Machine-learning estimates, not calculations

Calculations on the C_O-V_O pair in MgO (space group Fm-3m) with ML-HSE06 (remark: shallow levels aren't counted) yield a +8/+6 thermodynamic level (from VBM) of 0.16 eV.

Calculations on a nearest-neighbor pair of W on the Ga site and Be substituting for Ga in monoclinic Ga2O3 with ML-HSE06 (remark: shallow levels aren't counted) yield a transition level for 0/-1 relative to the VBM of 3.97 eV.

With estimated HSE06, we obtain for Te occupying one As site immediately neighbouring Ti at a site normally held by Ga in zinc-blende GaAs (remark: shallow levels aren't counted) a transition level above valence band (+2/+1) of 0.21 eV.

With surrogate HSE06, we obtain for the Fe_Hf-Na_i complex in monoclinic HfO2 (remark: shallow levels aren't counted) a +1/0 level relative to the VBM of 0.82 eV.

Calculations on a nearest-neighbor pair of substitutional Y on the Ge sublattice and Se replacing an O atom in α-quartz GeO2 (space group P3121) with surrogate HSE06 (remark: shallow levels aren't counted) yield a +3/+2 charge-state transition energy above the VBM of 1.25 eV.

With estimated HSE06, we obtain for a complex of Hf substituting for Si and an extra, interstitial H atom in orthorhombic Si2N2O (remark: shallow levels aren't counted) a E(-1/-3) − E_VBM of 6.61 eV.

With ML-HSE06, we obtain for Mn at an interstitial site with Mn at an interstitial site as its nearest neighbour in wurtzite AlN (space group P63mc) (remark: shallow levels aren't counted) a 0/-1 ionization level above the VBM of 5.5 eV.

With estimated HSE06, we obtain for Li on B's site next to Mg on B's site in h-BN (space group P63/mmc) (remark: shallow levels aren't counted) a -2/-3 level, VBM-referenced of 4.5 eV.

Calculations on Lu at a site normally held by Zr immediately neighbouring N at a site normally held by O in monoclinic ZrO2 with ML-estimated HSE06 (remark: shallow levels aren't counted) yield a location of ε(+1/-2) above the valence band edge of 2.12 eV.

With ML-predicted HSE06, we obtain for the S_O-Sr_Zn pair in B4 ZnO (remark: shallow levels aren't counted) a +2/0 level relative to the VBM of 0.39 eV.

Calculations on Cu substituting for C directly beside S occupying one C site in β-SiC with surrogate HSE06 (remark: shallow levels aren't counted) yield a position of the +1/0 level above the VBM of 1 eV.

With ML-estimated HSE06, we obtain for the I_O-Sn_Ti complex in anatase TiO2 (space group I41/amd) (remark: shallow levels aren't counted) a thermodynamic +3/+1 level above the valence band of 1.21 eV.

With ML-HSE06, we obtain for Mg on the Zn sublattice directly beside Mo at a site normally held by Zn in zinc-blende ZnS (remark: shallow levels aren't counted) a thermodynamic +2/+1 level above the valence band of 1.08 eV.

With ML-HSE06, we obtain for a nearest-neighbor pair of a Sc_Ti substitution and an As_Ti substitution in tetragonal SrTiO3 (remark: shallow levels aren't counted) a 0/-2 ionization level above the VBM of 3 eV.

With surrogate HSE06, we obtain for the Li_Ca-S_F complex in CaF2 (space group Fm-3m) (remark: shallow levels aren't counted) a transition level above valence band (+3/+2) of 1.4 eV.

With surrogate HSE06, we obtain for a Cl_N substitution next to P on the Ga site in wurtzite GaN (remark: shallow levels aren't counted) a transition level above valence band (+4/+2) of 1.43 eV.

Calculations on C on O's site next to Nb on In's site in bixbyite In2O3 with ML-HSE06 (remark: shallow levels aren't counted) yield a position of the +6/+4 level above the VBM of 1.49 eV.

Calculations on substitutional O on the P site in the first coordination shell of the F_i defect in zinc-blende GaP with estimated HSE06 (remark: shallow levels aren't counted) yield a transition level above valence band (0/-2) of 2.02 eV.

Calculations on the first-neighbour pair formed by Hf occupying one Ga site and the Ga vacancy in zinc-blende GaSb with ML-predicted HSE06 (remark: shallow levels aren't counted) yield a -1/-2 charge-state transition energy above the VBM of 0.21 eV.

Calculations on interstitial Cl directly beside the Ge-on-Si substitution in silicon with estimated HSE06 (remark: shallow levels aren't counted) yield a ε(+1/0) referenced to the valence band edge of 1.07 eV.

Calculations on a complex of yttrium in place of one zirconium atom and an extra, interstitial iron atom in Hf0.5Zr0.5O2 in hafnia's polar orthorhombic form, with Hf and Zr in alternate (001) planes with ML-predicted HSE06 (remark: shallow levels aren't counted) yield a -1/-3 ionization level above the VBM of 5.37 eV.

With ML-estimated HSE06, we obtain for Be at an Al site next to a Sn_Al substitution in α-Al2O3 (remark: shallow levels aren't counted) a +2/+1 ionization level above the VBM of 0.48 eV.

Calculations on one Ni atom in an interstitial position paired with a single Br atom replacing Te at nearest-neighbour distance in ZnTe (space group F-43m) with surrogate HSE06 (remark: shallow levels aren't counted) yield a thermodynamic charge transition level (+2/+1) from the valence band of 0.14 eV.

Calculations on the Sc_Si-V_Si pair in α-quartz SiO2 (space group P3221) with ML-HSE06 (remark: shallow levels aren't counted) yield a transition level above valence band (-1/-2) of 4.37 eV.

Calculations on substitutional As on the O site next to Sn on the Ce sublattice in fluorite CeO2 with ML-predicted HSE06 (remark: shallow levels aren't counted) yield an energy of the +7/+5 transition above the valence band top of 0.84 eV.

Calculations on the first-neighbour pair formed by Na on the Sn sublattice and Hf on the Sn sublattice in rutile SnO2 with ML-HSE06 (remark: shallow levels aren't counted) yield a location of ε(0/-1) above the valence band edge of 0.84 eV.

Calculations on a vacant Se site directly beside Mg occupying one Zn site in zinc-blende ZnSe with ML-predicted HSE06 (remark: shallow levels aren't counted) yield a E(+2/0) − E_VBM of 1.32 eV.

With surrogate HSE06, we obtain for Mg on La's site next to interstitial Na in hexagonal La2O3 (remark: shallow levels aren't counted) a +1/0 charge-state transition energy above the VBM of 0.68 eV.

Calculations on the Ag_Ge-V_Ge pair in germanium with ML-estimated HSE06 (remark: shallow levels aren't counted) yield a ε(-1/-2) − E_V of 0.46 eV.

Calculations on the Mn_Sc substitutional defect paired with a vacant Sc site at nearest-neighbour distance in bixbyite Sc2O3 with surrogate HSE06 (remark: shallow levels aren't counted) yield a thermodynamic charge transition level (+3/+2) from the valence band of 0.22 eV.

Calculations on substitutional W on the In site and a single S atom replacing O on neighbouring sites in InGaZnO4 (space group P2/m) (an ordered alloy) with ML-HSE06 (remark: shallow levels aren't counted) yield a position of the +3/+2 level above the VBM of 2.02 eV.

With ML-HSE06, we obtain for a nearest-neighbor pair of O on the Ge site and Cr substituting for Ge in zinc-blende SiGe (an ordered alloy) (remark: shallow levels aren't counted) a 0/-2 level relative to the VBM of 1.01 eV.